Task: estimate the ML-HSE06 result for the sodium yttrium vanadium sulfide NaY2VS6 in P-1, no. 2.
Answer: optical permittivity ε_opt 5.86

Task: estimate the ML-r2SCAN result for the sodium strontium phosphide NaSrP in F-43m, no. 216.
Answer: optical permittivity ε_opt 5.55

Q: What does ML-HSE06 give for the mercury aluminum selenide Hg3Al2Se6 in R3, no. 146?
A: The optical permittivity ε_opt is 6.98.

Task: estimate the ML-r2SCANh result for the gold vanadium sulfide AuV2S4 in Imm2, no. 44.
Answer: optical permittivity ε_opt 12.2

Q: What does ML-HSE06, on the structure from r2SCAN+U give for the iron aluminum fluoride FeAlF5 in C2/m, no. 12?
A: The optical permittivity ε_opt is 2.08.

Q: What does ML-r2SCAN and r2SCAN+rVV10 give for the yttrium sulfide YS2 in Immm, no. 71?
A: The optical permittivity ε_opt is 5.92.

Q: What does ML-r2SCAN+U and HSE06 give for SnVO(CO4) in P-1?
A: The optical permittivity ε_opt is 4.38.

Q: What does ML-r2SCAN give for the magnesium tantalum oxide Mg3Ta2O8 in C2/c, no. 15?
A: The ε_elec from r2SCAN is 3.43.